Estimates for ideal, clean interfaces

| Crystal | Method | Remark | Work per unit area to separate the interface into two free surfaces [J/m^2] |
|---|---|---|---|
| orthorhombic CuSbS2(001)/cubic BN(100) interface | ML-r2SCAN+rVV10 | - | 1.11 |
| I4/m Ta4N5(100) on I4/mmm Bi2O2Se(112) | ML-r2SCAN+rVV10 | this method failed a lab check: work of separation | 2.05 |